# Predictions of a model fitted to DFT for real and hypothetical materials (not first-principles results)

Within an ML model of a learned potential, SrO-doped SiO2 glass (22 mol% SrO) is found to have a ρ of 2.7 g/cm3.
Within ML-DFT-r2SCAN, Cd4In3Bi (space group Pmma) is found to have an enthalpy of formation of 0.0 eV/atom.
Within ML-r2SCAN+rVV10 with HSE06 band edges, silver(001) bonded to lithium tantalate (11−20) is found to have a Schottky barrier Φn of 1.1 eV.
Within ML-DFT-r2SCAN, Sn and Mn on each other's sites in Pt2MnSn (space group Fm-3m) (charge: 0) is found to have a close anti-site pair energy of 0.6 eV.
Within ML-r2SCAN+rVV10, hafnium silicate (101) [I41/amd] with a Nb6C5(021) [C2/m] overlayer (remark: this method failed a lab check) is found to have a work of interfacial separation of 1.9 J/m2.
Within ML-r2SCAN+rVV10, the (021) surface of ZnPd3O6 (space group Cmmm) is found to have a valence band maximum below the vacuum level of 6.3 eV.
Ta2AlC on ZnS(001) was studied in ML-r2SCAN with HSE06 band edges (remark: this method failed a lab check), where its Schottky barrier Φn equals 1.0 eV.
An isolated La solute atom in Ti (space group Im-3m) was studied in ML-DFT-r2SCAN, where its heat of solution with respect to the pure elemental solute equals 1.6 eV.
Na2SbAsSe4 (space group P1) was studied in ML-r2SCAN+rVV10, where its G equals 11 GPa.
A V_O^{0} center in Dy3BiO3 (space group C2/m) (O-rich) was studied in ML-DFT-r2SCAN, where its ΔEf equals 6.3 eV.
MoFeIrPt (space group Pmma) was studied in ML-DFT-r2SCAN, where its plasma energy equals 3.8 eV.
Within ML-HSE06+SOC, the indium phosphide–In0.25Al0.75As0.4375Sb0.5625 heterointerface, pseudomorphic on GaSb(001) (remark: this method failed a lab check) is found to have a ΔEv (InP relative to In0.25Al0.75As0.4375Sb0.5625) of -0.3 eV.